# Properties predicted by machine learning for known or invented materials (not simulated directly)

When Ta3Re/a-SiO2 is calculated with ML-DFT-r2SCAN (remark: a learned potential made the glass; this method failed a lab check), the Φm,eff is 4.0 eV.

We ran ML-r2SCAN+rVV10 on TeSeF [P-1, triclinic] (remark: without LO-TO splitting) and found that its highest phonon wavenumber at q = 0 (without LO–TO splitting) is 352 cm^-1.

When BiGaO2(CO3) [P2_12_12_1, orthorhombic] is calculated with ML-DFT-HSE06, the predicted band gap is 5.2 eV.

We ran ML-DFT-r2SCAN on the (310) face of K2LaSb3O10 [Pnn2, orthorhombic] and found that its IP is 5.4 eV.

We ran ML-RPBE on the (20-21) face of MgTa4Se8 [P6_3/mmc, hexagonal] and found that its RPBE adsorption energy of CH3 is 0.3 eV.

We ran ML-DFT-r2SCAN on a dilute Si solute in Ag [Fm-3m] and found that its dissolution energy from the elemental solute is 0.9 eV.

When RhPS [P1, triclinic] (at 300 K) is calculated with ML-r2SCAN+rVV10, the κ_lat without phonon-isotope scattering is 42 W/m-K.

When the (001) surface of BaSc2Te4 [Cmcm] (from the bulk band edges) is calculated with ML-r2SCAN+rVV10, the IP is 4.9 eV.

We ran ML-r2SCAN+rVV10 with HSE06 band edges on Tl(0001) on Li3PO4(110) (lithiophosphate structure) and found that its Schottky barrier Φn is 4.4 eV.

When NaBa2NH2 [Pnma, orthorhombic] is calculated with ML-DFT-r2SCAN (remark: without LO-TO splitting), the highest phonon wavenumber at q = 0 (without LO–TO splitting) is 808 cm^-1.

We ran ML-DFT-r2SCAN on a neutral O vacancy in Cd2SnO4 (cadmium orthostannate) [Pbca, orthorhombic] (O-rich) and found that its defect formation enthalpy ΔHf is 3.5 eV.

When a neutral Mg vacancy in MgSi2 [R-3m] (Mg-rich) is calculated with ML-DFT-r2SCAN, the defect formation enthalpy ΔHf is 1.2 eV.

When N-terminated diamond(001) with a ZrIr2 overlayer is calculated with ML-DFT-r2SCAN, the interfacial energy per unit area (γ_int) is 3.1 J/m^2.

When a HfSiS contact to single-layer GaTe is calculated with ML-r2SCAN+rVV10, the unrelaxed work of separation W_sep is 0.3 J/m^2.

We ran ML-DFT-r2SCAN on Ca24Co8AgSn3 [C2, monoclinic] and found that its ωp is 1.4 eV.

We ran ML-r2SCAN on a learned potential's paths on V_O migration in NaCu2O4 [P2/c, monoclinic] (ion charge: -2, path: the easiest) and found that its barrier height for migration is 0.9 eV.

When Sc5ZnIn2Pd2 [Cm, monoclinic] is calculated with ML-r2SCAN+rVV10, the predicted band gap is 0.0 eV.

We ran ML-DFT-r2SCAN on crystalline IrN/a-Al2O3, interfacial oxygen 7 nm⁻² (remark: a learned potential made the glass; this method failed a lab check) and found that its Φm,eff is 6.1 eV.

We ran ML-DFT-r2SCAN on BaAs2Rh2Se3S [P6_3mc, hexagonal] and found that its G is 37 GPa.

When elpasolite K2LiInF6 is calculated with ML-DFT-r2SCAN, the compression modulus is 49 GPa.

We ran ML-r2SCAN+rVV10 on a-Al–La–O–N (21.3 at.% Al, 21.3 at.% La, 44.2 at.% O and 13.2 at.% N) (remark: a learned potential made the glass) and found that its modulus of elasticity is 99 GPa.

When Rb2Tl2HgMn5Te8 [Pba2, orthorhombic] is calculated with ML-r2SCAN+rVV10, the compression modulus is 22 GPa.

We ran ML-DFT-HSE06 on CaHfN2 [R-3m, rhombohedral] and found that its predicted band gap is 1.4 eV.

We ran ML-DFT-r2SCAN on Na4RuIr3Sn4 [Pm, monoclinic] and found that its ΔEf is -0.2 eV/atom.